ML-r²SCAN+rVV10 with HSE06 band edges predicts that monolayer PbI2 on 1T-TaSe2 (remark: this method failed a lab check) has an electron barrier of 0.7 eV.
ML-r²SCAN+rVV10 gives a-Hf0.84Y0.16Ox (remark: a learned potential made the glass) a formation energy of -3.8 eV/atom.
ML-r²SCAN+rVV10 predicts that Ru2Te3 in bilayer form (remark: this method failed a lab check) has a work of separation of 0.57 J/m².
ML-r²SCAN+rVV10 gives a Co(0001)/IrO2(101) stack (remark: this method failed a lab check) a work of separation of 3.1 J/m².
ML-r²SCAN+rVV10 with HSE06 band edges predicts that a MgSiAs2(110)/ZnPdF6(01-12) junction has a valence offset (film less substrate) of 2.7 eV.
ML-r2SCAN predicts that BeO (P6_3mc, no. 186) (temperature: 300) has a mean lattice thermal conductivity with one isotope of each element at 300 K by the Boltzmann equation in r2SCAN of 288 W/(m K).
ML-r2SCAN gives a neutral Bi vacancy in Ca8Y7Bi8AlSe32 (Cm) (Bi-rich) a formation energy of 2.5 eV.
an ML model of a dielectric-dependent hybrid + SOC predicts that the K0.5Na0.5Ta0.75Nb0.25O3/LaSc0.25Al0.75O3 heterojunction on a (001) NaNbO3 substrate (remark: this method failed a lab check) has an electron barrier from the first layer into the second of 2.5 eV.